ML-HSE gives S incorporated on the O sublattice (S_O) in titanium dioxide [P4₂/mnm, #136] (remark: further charges may be stable) a trap level Et − Ev (+/0) of 1.3 eV.